Neural-network predictions (not calculations).

ML-r²SCAN predicts that amorphous Si74Mg26 oxide (remark: a learned potential made the glass) has an estimated E_gap (incl. tail states) of 4.5 eV.
ML-HSE06 gives amorphous Se54As27Ge19 (remark: a learned potential made the glass) an estimated E_gap (excl. tail states) of 2.1 eV.
ML-r²SCAN gives amorphous Al55Y23Te22 oxide (remark: a learned potential made the glass) an estimated E_gap (incl. tail states) of 3.4 eV.
ML-HSE06 gives amorphous Te74As13Sb13 (remark: a learned potential made the glass) an estimated E_gap (excl. tail states) of 1.1 eV.
ML-r2SCAN+D3 gives amorphous S63Si23Ge14 (remark: a learned potential made the glass) an estimated E_gap (excl. tail states) of 2.6 eV.
ML-HSE06 predicts that amorphous Si0.75Mg0.24Ti0.01OxNy (N/(N+O) = 0.28) (remark: a learned potential made the glass) has an estimated E_gap (incl. tail states) of 4.2 eV.
ML-HSE06 gives amorphous Si0.67Ti0.33O2 (remark: a learned potential made the glass) an estimated E_gap (incl. tail states) of 4.8 eV.
ML-HSE06 gives amorphous Se65Ga18Si13Ge4 (remark: a learned potential made the glass) an estimated E_gap (excl. tail states) of 2.3 eV.